Estimated by a model fitted to DFT

{"formula": "TiN(100)/NdSe₂(100)", "xc": "surrogate r2SCAN+rVV10", "remark": "this method failed a lab check: work of separation", "work of separation [J/m²]": 0.99}
{"formula": "MgTa₂O₆(100)/NaF(100)", "xc": "surrogate r2SCAN+rVV10", "work of separation [J/m²]": 0.29}
{"formula": "TaSe₃(001)/RbCaF₃(110)", "xc": "surrogate r2SCAN+rVV10", "remark": "this method failed a lab check: work of separation", "work of separation [J/m²]": 0.35}
{"formula": "ZnV₂O₆(101̄)/Ca₂ZnN₂(001)", "xc": "surrogate r2SCAN+rVV10", "work of separation [J/m²]": 1.15}
{"formula": "VIr₃(110)/HfIr₃(100)", "xc": "surrogate r2SCAN+rVV10", "work of separation [J/m²]": 6.19}
{"formula": "Cr(110)/RbAu(100)", "xc": "surrogate r2SCAN+rVV10", "remark": "this method failed a lab check: work of separation", "work of separation [J/m²]": 1.54}
{"formula": "Pm-3n W(100) on Fm-3m CaTe(100)", "xc": "surrogate r2SCAN+rVV10", "remark": "this method failed a lab check: work of separation", "work of separation [J/m²]": 1.44}
{"formula": "Pt(110)/monoclinic MoO₂(101̄)", "xc": "surrogate r2SCAN+rVV10", "work of separation [J/m²]": 2.14}
{"formula": "PdAs₂(111)/RuAl(110)", "xc": "surrogate r2SCAN+rVV10", "work of separation [J/m²]": 2.9}
{"formula": "Ge(100)/Sm₂O₂Se(011̄1)", "xc": "surrogate r2SCAN+rVV10", "work of separation [J/m²]": 0.86}
{"formula": "I4/mmm Sr2TiO4(110) on I4/mcm AgAuF4(101)", "xc": "surrogate r2SCAN+rVV10", "work of separation [J/m²]": 0.99}
{"formula": "ScSi(111)/BaNb₄O₆(001)", "xc": "surrogate r2SCAN+rVV10", "work of separation [J/m²]": 1.61}
{"formula": "ThTe(110)/Nb₃Sn(110)", "xc": "surrogate r2SCAN+rVV10", "work of separation [J/m²]": 2.69}
{"formula": "P4/mmm TiAl(110) on P4/mbm V3B2(201)", "xc": "surrogate r2SCAN+rVV10", "work of separation [J/m²]": 4.05}
{"formula": "F-43m CuI(110) on R-3c Al2O3(0001)", "xc": "surrogate r2SCAN+rVV10", "work of separation [J/m²]": 0.36}
{"formula": "Ni₃N(0001)/WN(0001)", "xc": "surrogate r2SCAN+rVV10", "work of separation [J/m²]": 5.84}